LaMg2Pt2 (I4/mmm) by ML-r2SCAN → maximum plasma energy ħω_p 5.2 eV
BaLa2Y2O7 (P42/mnm), at 300 K by ML-r2SCAN → anharmonic phonon line width in % of frequency (heat-capacity-weighted average) 4.0